This document contains no calculations or measurements, only machine-learned estimates of what each named method would give. Some random noise has been added.

ML-estimated DFT-HSE06 | the hafnium-carbon pair (Hf_i–C_Zr) in ZrSiO4 (#141) | association energy (neutral defects, energy released on pairing) | 7.3 eV
Within ML-estimated DFT-r2SCAN, the relaxed separation energy per unit area for an overlayer of Cd (0001) on HfC (001) (rock salt type) with 1/2 ML of carbon at the buried interface (remark: not checked against measurements) comes to 1.5 J/m².
The ML-estimated DFT-HSE06 binding energy for neutral defects (positive = bound) for a sulfur–tungsten defect pair (SSi–WGe) in zinc-blende GeSi (F-43m, modeled as an ordered alloy) is 2.5 eV.
Evaluating the binding energy (positive if they attract) (between neutral defects) for interstitial Cr next to interstitial Ti in ZnTe (F-43m) with ML-estimated DFT-HSE06 gives 2.00 eV.
The ML-estimated DFT-r2SCAN number for the work of separation (relaxed separated slabs minus the joined interface, per unit area, with the impurity on its preferred side) of the Cu (001)/Mo2C (111) (ζ-Fe2N type) boundary decorated with 6.1e14 hydrogen atoms per square centimetre (remark: not checked against measurements) is 2.0 J/m².
As for a film of Al (111) on HfSi2 (101) (C49 type) with hydrogen at a dose of 1.2e15 cm^-2 at the interface (remark: not checked against measurements), the relaxed work of adhesion with ML-estimated DFT-r2SCAN comes out at about 0.97 J/m².
The entry for the sulfur interstitial added to a vacancy with four S on neighbouring lattice sites in diamond-cubic Ge records the ML-estimated DFT-HSE06 trapping energy (energy released when the neutral cluster binds one more neutral interstitial) as about 1.80 eV.
Modelling a film of Cr (110) on N-terminated TaN (11-21) (ε-TaN structure) with a sheet density of 1.0e15 sulfur atoms per cm² at the interface (remark: not checked against measurements) with ML-estimated DFT-r2SCAN, one finds that the interfacial work of separation (both surfaces relaxed, impurity retained by the one that binds it more strongly) is 1.1 J/m².
In ML-estimated DFT-r2SCAN, the interfacial segregation energy associated with the CoSi/Si (111) heterointerface hosting an interstitial carbon atom (remark: an idealized interface) is about -2.3 eV.
The predicted binding energy (positive if they attract) (between neutral defects) for interstitial Ta next to interstitial Ti in zinc-blende CdTe (F-43m), using ML-estimated DFT-HSE06, is 2.3 eV.
